a-La–Se–S (18 at.% La, 70 at.% Se and 12 at.% S)
functional: ML-r2SCAN+rVV10
remark: a learned potential made the glass
mass density ρ_m: 4.80 g/cc

a-Zr–Ti–N (73 at.% Zr, 19 at.% Ti and 8 at.% N)
functional: ML-r2SCAN
remark: a learned potential made the glass
mass density ρ_m: 6.15 g/cc

amorphous niobium lanthanum oxide (La/(Nb+La) = 0.1)
functional: ML-r2SCAN+rVV10
remark: a learned potential made the glass
mass density ρ_m: 4.45 g/cc

amorphous Y31Al28Hf27Zr14 oxide
functional: ML-r2SCAN+rVV10
remark: a learned potential made the glass
mass density ρ_m: 6.05 g/cc

a-Ge–Sb–Te (15 at.% Ge, 35 at.% Sb and 50 at.% Te)
functional: ML-r2SCAN+rVV10
remark: a learned potential made the glass
mass density ρ_m: 5.80 g/cc

amorphous silicon tin oxide (Si0.87Sn0.13O2)
functional: ML-r2SCAN+rVV10
remark: a learned potential made the glass
mass density ρ_m: 2.70 g/cc

a-Sn-In-Ga-O (cation ratio Sn:In:Ga = 46:29:25)
functional: ML-r2SCAN+rVV10
remark: a learned potential made the glass
mass density ρ_m: 6.42 g/cc

a-Zr-Si-O-N (cation ratio Zr:Si = 78:22, N/(N+O) = 0.45)
functional: ML-r2SCAN+rVV10
remark: a learned potential made the glass
mass density ρ_m: 5.08 g/cc

a-Hf–Sn–Se (23 at.% Hf, 5 at.% Sn and 72 at.% Se)
functional: ML-r2SCAN+rVV10
remark: a learned potential made the glass
mass density ρ_m: 6.65 g/cc

amorphous As38Te34S18Sb10
functional: ML-r2SCAN+rVV10
remark: a learned potential made the glass
mass density ρ_m: 4.92 g/cc

a-InGeBaOx (In:Ge:Ba = 63:25:12)
functional: ML-r2SCAN+rVV10
remark: a learned potential made the glass
mass density ρ_m: 6.06 g/cc

a-LaTiSiOx (La:Ti:Si = 63:28:9)
functional: ML-r2SCAN+rVV10
remark: a learned potential made the glass
mass density ρ_m: 5.47 g/cc

a-SiInTiBOx (Si:In:Ti:B = 60:19:12:9)
functional: ML-r2SCAN+rVV10
remark: a learned potential made the glass
mass density ρ_m: 3.11 g/cc

a-ZnWGeSnOx (Zn:W:Ge:Sn = 42:25:20:13)
functional: ML-r2SCAN+rVV10
remark: a learned potential made the glass
mass density ρ_m: 5.78 g/cc

a-Ge–Si–Sb–Te (19 at.% Ge, 5 at.% Si, 25 at.% Sb and 51 at.% Te)
functional: ML-r2SCAN+rVV10
remark: a learned potential made the glass
mass density ρ_m: 5.53 g/cc

Fe–Hf–B metallic glass (80 at.% Fe, 9 at.% Hf and 11 at.% B)
functional: ML-r2SCAN
remark: a learned potential made the glass
mass density ρ_m: 8.56 g/cc